Machine-learning estimates for known or invented materials (not first-principles results):

La2Ga3Mg5 (Ibam, #72) was studied in ML-r2SCAN, where its elastic constant (C66) equals 44.8 GPa.
Ca7Tl3C2 (Cmmm, #65) was studied in ML-r2SCAN, where its elastic constant (C66) equals 25.6 GPa.